According to ML-r²SCAN+rVV10, K₇TaAs₄ (space group C2/c, monoclinic) has an E_form of -0.63 eV/atom. According to ML-r2SCAN meta-GGA, TaTi₂Cu₃SeS₄ (space group I4mm, tetragonal) has an E_form of -0.90 eV/atom.